* Sr$_{3}$Zn$_{2}$Al$_{4}$ [C2/m, no. 12]: ML-r2SCAN speed of sound (transverse waves) 2.9 km s⁻¹
* Mn$_{2}$RhPt [I4/mmm, no. 139]: ML-r2SCAN speed of sound (transverse waves) 2.7 km s⁻¹
* AuRhWO$_{6}$ [P$\bar{3}$1c, no. 163]: ML-r2SCAN speed of sound (transverse waves) 2.2 km s⁻¹
* Cu$_{2}$TiF$_{8}$ [C2/m, no. 12]: ML-r²SCAN+U speed of sound (transverse waves) 2.4 km s⁻¹
* Fe$_{4}$In$_{2}$Ga$_{3}$ [C2/m, no. 12]: ML-r2SCAN speed of sound (transverse waves) 2.4 km s⁻¹
* Ta2HgSe6 [C2/m]: ML-r²SCAN+rVV10 speed of sound (transverse waves) 1.5 km s⁻¹
* SrCu$_{2}$Al$_{9}$ [I4$_{1}$/amd, no. 141]: ML-r2SCAN speed of sound (transverse waves) 2.9 km s⁻¹
* MgOAl$_{14}$ [C2/m, no. 12]: ML-r2SCAN speed of sound (transverse waves) 3.9 km s⁻¹
* La5Al3O12 [P1]: ML-r2SCAN speed of sound (transverse waves) 3.2 km s⁻¹
* Au$_{6}$SnBi [Pmm2, no. 25]: ML-r2SCAN speed of sound (transverse waves) 1.03 km s⁻¹
* W$_{2}$O$_{5}$ [I$\bar{4}$, no. 82]: ML-r²SCAN+U speed of sound (transverse waves) 3.1 km s⁻¹
* CuNiSeO [Pm, no. 6]: ML-r²SCAN+rVV10 speed of sound (transverse waves) 2.0 km s⁻¹